Surrogate-model predictions

## tetragonal CuAu(101) on a rhombohedral LiNbO$_3$(11$\bar{2}$0) substrate
ML-estimated r2SCAN+rVV10 results
remark: this method failed a lab check: work of separation
ideal work of separation: 1.18 J/m2

## rock-salt HoS(100) on an orthorhombic Ir$_3$Si$_4$(100) substrate
ML-estimated r2SCAN+rVV10 results
ideal work of separation: 1.97 J/m2